Task: estimate the ML-DFT-r2SCAN result for Sr$_{2}$NiAuSn$_{4}$ [Amm2, orthorhombic].
Answer: estimated VBM–CBM gap 0.00 eV